Machine-learning estimates, not calculations

{"compound": "4H-SiC", "space_group": "P63mc", "system": "As on Si's site next to Au on C's site", "method": "ML-estimated hybrid DFT (HSE06)", "remark": "shallow levels aren't counted", "(2+/+) defect level above the top of the valence band [eV]": 0.32}